# A fitted model's guesses for materials that may not exist

[ML-r²SCAN] Ca2MgInGaAs2Se2S [Cm]: calculated density = 4.3 g cm⁻³